tetragonal MoO₂(100) on top of SnO(001); ML-r2SCAN+rVV10 (remark: this method failed a lab check); ideal work of separation (W_sep) 0.4 J/m^2
Si₀.₂₁₈₇₅Ge₀.₇₅Sn₀.₀₃₁₂₅–Ge heterointerface, strained to GaAs₀.₇₅P₀.₂₅ (110); ML-HSE06 + spin-orbit coupling (remark: this method failed a lab check); electron barrier from Si₀.₂₁₈₇₅Ge₀.₇₅Sn₀.₀₃₁₂₅ into Ge 0.0 eV
ordered Mg₀.₅Hg₀.₅As₂ in C2, Ba_Mg; ML-DD-RSH-CAM (remark: further charges may be stable); transition level ε(+/0) measured from the VBM 0.1 eV
a-Si₀.₈Ge₀.₂O₂ deposited on single-layer MoS₂; ML-r2SCAN with hybrid band edges (remark: a learned potential made the glass; this method failed a lab check); electron barrier height 2.6 eV
BSnON in Pmc2₁, (010) face; ML-r2SCAN; E_surf 0.2 J/m^2
Ir₂Zn₃Ga in C2/c; ML-r2SCAN; heat of formation -0.3 eV per atom
BaAgAu₁₀ in Pmmm; ML-r2SCAN; plasma energy ħω_p 5.2 eV
K₇Na₇Li₇GaP₅₀ in Imma; ML-r2SCAN; electron effective mass 1.3 m0
CaMgZnGaN3 in I41/a; ML-r2SCAN; static dielectric constant ε_0 18
Ba₂ScTaO₆ in Fm3̄m, V_O⁰, O-rich; ML-r2SCAN; energy of formation 7.0 eV
CaTa₂Al₄ in I4/mmm; ML-r2SCAN; predicted E_g 0.0 eV
Ti₅Si₄(100)/TeO₂(101); ML-r2SCAN+rVV10 with HSE06 band edges (remark: this method failed a lab check); φ_Bn 1.4 eV